Surrogate-model predictions

[ML-predicted HSE] monoclinic HfO2 (space group P21/c), vacancy of O next to interstitial N (remark: shallow levels aren't counted): (+4/+3) level relative to the valence band maximum = 1.29 eV
[ML-predicted HSE] sapphire (Al2O3), Zr_Al-Sb_Al associate (remark: shallow levels aren't counted): (0/−1) level relative to the valence band maximum = 6.29 eV
[ML-HSE] 4H-SiC (space group P63mc), In on C's site next to Re on Si's site (remark: shallow levels aren't counted): (0/−1) level relative to the valence band maximum = 2.48 eV
[surrogate HSE] alpha-quartz SiO2, Mg_Si-Cd_Si associate (remark: shallow levels aren't counted): (0/−1) level relative to the valence band maximum = 2.37 eV
[estimated HSE] beta-Ga2O3 (space group C2/m), Sn_Ga-Ag_Ga associate (remark: shallow levels aren't counted): (+2/+1) level relative to the valence band maximum = 0.33 eV
[ML-estimated HSE] monoclinic ZrO2, Ti_Zr-Ba_Zr associate (remark: shallow levels aren't counted): (0/−2) level relative to the valence band maximum = 1.75 eV
[ML-estimated HSE] GaN, Na_Ga-C_Ga associate (remark: shallow levels aren't counted): (+1/0) level relative to the valence band maximum = 0.48 eV
[ML-HSE] InGaZnO4 (space group P2/m), W on Ga's site next to Y on Zn's site, an ordered alloy (remark: shallow levels aren't counted): (+3/+2) level relative to the valence band maximum = 2.25 eV
[estimated HSE] A-La2O3, H_i-Si_La associate (remark: shallow levels aren't counted): (0/−2) level relative to the valence band maximum = 4.91 eV
[surrogate HSE] ordered Hf0.5Zr0.5O2 (space group Pc), v_Hf-W_Hf associate, an ordered alloy (remark: shallow levels aren't counted): (−7/−8) level relative to the valence band maximum = 5.53 eV